Crystal & Functional & Remark & Work of separation per unit area [J m⁻²] \\
\hline
Au(111) [Fm-3m]/TiGa3(001) [I4/mmm] interface & ML-r2SCAN+rVV10 & this method failed a lab check & 2.9 \\
C2/c LiTa3O8(110) on P-62m TaN(11-20) & ML-r2SCAN+rVV10 & this method failed a lab check & 1.4 \\
Ti(10-10) [P63/mmc]/CaCd2As2(0001) [P-3m1] interface & ML-r2SCAN+rVV10 & this method failed a lab check & 2.5 \\
Pb2O3(10-2) [P21/c]/Bi2Al4O9(010) [Pbam] interface & ML-r2SCAN+rVV10 & this method failed a lab check & 0.6 \\
NbAs(001) [I41md]/PbPo(100) [Fm-3m] interface & ML-r2SCAN+rVV10 & this method failed a lab check & 2.4 \\
AlAs(111)B [F-43m]/Ag2CaSnSe4(010) [I222] interface, coincidence cell 2 & ML-r2SCAN+rVV10 & this method failed a lab check & 1.0 \\
MnIr(110) [P4/mmm]/Au(110) [Fm-3m] interface, coincidence cell 4 & ML-r2SCAN+rVV10 & this method failed a lab check & 3.4 \\
P-43m Cu3TaS4(110) on P42/mnm SnO2(100) & ML-r2SCAN+rVV10 & this method failed a lab check & 0.8 \\
IrGe(001) [Pnma]/YAg(110) [Pm-3m] interface & ML-r2SCAN+rVV10 & this method failed a lab check & 3.1 \\
PtSe2(0001) [P-3m1]/LaVO4(011) [P21/c] interface & ML-r2SCAN+rVV10 & this method failed a lab check & 0.3 \\
InGaSb2(100) [P-4m2] [zincblende (110)]/WC(10-10) [P-6m2] interface & ML-r2SCAN+rVV10 & this method failed a lab check & 1.8 \\
Ta(110) [Im-3m]/MgSe(100) [Fm-3m] interface & ML-r2SCAN+rVV10 & this method failed a lab check & 1.6 \\
CaMg2Bi2(0001) [P-3m1]/WB(001) [I41/amd] interface & ML-r2SCAN+rVV10 & this method failed a lab check & 1.5 \\
AlGaN2(010) [Pmc21] [wurtzite (10-10)]/WAs(0001) [P-6m2] interface & ML-r2SCAN+rVV10 & this method failed a lab check & 3.6 \\
Ti8C5(0001) [R-3m]/Cu3Al(001) [Pmmn] interface & ML-r2SCAN+rVV10 & this method failed a lab check & 4.1 \\
ScAl3(110) [Pm-3m]/GaAsO4(01-12) [P3121] interface & ML-r2SCAN+rVV10 & this method failed a lab check & 2.4 \\
AuZn(100) [Pm-3m]/SiO2(10-11) [P3221] interface, coincidence cell 2 & ML-r2SCAN+rVV10 & this method failed a lab check & 2.1 \\
Ni3Si(100) [Pm-3m]/La2O2S(0001) [P-3m1] interface, coincidence cell 2 & ML-r2SCAN+rVV10 & this method failed a lab check & 1.8 \\
HfH2(101) [I4/mmm]/MoTe2(0001) [P63/mmc] interface & ML-r2SCAN+rVV10 & this method failed a lab check & 0.7 \\
Ca2SiO4(010) [Pnma]/Sm2O2S(01-11) [P-3m1] interface & ML-r2SCAN+rVV10 & this method failed a lab check & 1.1 \\
BaS(100) [Fm-3m]/SiO2(001) [I-42d] interface & ML-r2SCAN+rVV10 & this method failed a lab check & 1.5 \\
Fm-3m VN(100) on F-43m InP(110) & ML-r2SCAN+rVV10 & this method failed a lab check & 0.7 \\
CoGa(110) [Pm-3m]/MnBi(10-10) [P63/mmc] interface & ML-r2SCAN+rVV10 & this method failed a lab check & 1.7 \\
NdScO3(100) [Pnma]/InN(10-10) [P63mc] interface & ML-r2SCAN+rVV10 & this method failed a lab check & 1.5 \\